* TaC on diamond(110): ML-r²SCAN with HSE06 band edges (remark: this method failed a lab check) electron injection barrier 4.3 eV
* RaSbO₂Cl [#63], (001) facet, from the bulk band edges: ML-HSE06 valence band maximum below the vacuum level 5.6 eV
* Be₂GeON₂ [#119], (110) facet: ML-PBEsol surface energy γ 2.1 J/m²
* Hf (0001) bonded to Ca-terminated orthorhombic perovskite-type CaTiO₃ (010): ML-r²SCAN+rVV10 (remark: this method failed a lab check) ideal work of separation (W_sep) 1.8 J/m²
* Sr₂Ca₂Ta₁₅ [#83], (110) facet: ML-r2SCAN surface energy γ 1.1 J/m²
* PbZrO3 [I4/m]: ML-r²SCANh ε_inf 4.4
* Fm-3m NdS(100) on P21/c LaTaO4(100), fit 3: ML-r²SCAN+rVV10 (remark: this method failed a lab check) separation work 1.0 J/m²
* NaSbO₃/K₀.₅Na₀.₅SbO₃, coherently strained to (001)-oriented AgSbO₃: an ML model of a dielectric-dependent hybrid + SOC (remark: this method failed a lab check) conduction-band edge of K₀.₅Na₀.₅SbO₃ above that of NaSbO₃ -0.8 eV